Calculated results with some random noise added

compound	symmetry	system	method	result
wurtzite AlN	P63mc	Hf on Al's site next to Hf on Al's site	approximate HSE06 hybrid DFT	binding energy (positive if they attract) (Hf_Al(-1) + Hf_Al(0) → Hf_Al–Hf_Al(-1)) 1.95 eV
ZnO	-	substitutional Cu on the Zn site neighboring substitutional N on the O site (Cu_{Zn}–N_{O})	approximate HSE06 hybrid DFT	transition level above valence band (0/-1) 1.75 eV